Sn2AgP3 in Fmmm, no. 69 | ML-r2SCAN+rVV10 | R(633 nm) 45.7 %
Ca5O4 in I4/m, no. 87 | ML-r2SCAN+rVV10 | R(633 nm) 28.5 %
ZrTaAl in Imma | ML-r²SCAN | R(633 nm) 55.8 %
YRh2Au2 in I4/mmm | ML-r²SCAN | R(633 nm) 57.1 %
Zr4Ge in I4/m, no. 87 | ML-r²SCAN | R(633 nm) 56.9 %
Hf2NP in R-3m, no. 166 | ML-r²SCAN | R(633 nm) 58.8 %
NpScH2 in R-3m, no. 166 | ML-r²SCAN | R(633 nm) 47.8 %
Ca2RhPt3Ga4 in P-4m2, no. 115 | ML-r²SCAN | R(633 nm) 64.2 %
La2Pt4RhP3 in P-4m2, no. 115 | ML-r²SCAN | R(633 nm) 46.6 %
Sc10Ca3Si3 in P-62m, no. 189 | ML-r²SCAN | R(633 nm) 49.9 %
La8Sn5As in I-4, no. 82 | ML-r²SCAN | R(633 nm) 43.7 %
Tl2Rh5GaB2 in P4/mbm, no. 127 | ML-r²SCAN | R(633 nm) 50.7 %